Zn₃LaNi₂Co₂N₄ in Cmm2, no. 35; ML-r2SCAN; saturation magnetization: 0.003 T
Lu₆Co₁₉Ru₄ in F4̄3m, no. 216; ML-PBEsol; saturation magnetization: 0.856 T